{"compound": "CH3O7PrS", "space_group": "P43", "method": "ML-r2SCAN+rVV10", "m_e* [mₑ]": 7.5}
{"compound": "F2O6Pd3Se2", "space_group": "Pmm2", "method": "ML-r2SCAN+rVV10", "m_e* [mₑ]": 1.64}